Calculated results with some random noise added

Crystal & System & Theory & (+1/0) donor level above the valence band [eV] \\
\hline
monoclinic HfO2 & Mg incorporated on the Hf sublattice next to C incorporated on the O sublattice & approximate hybrid DFT (HSE06) & 3.51 \\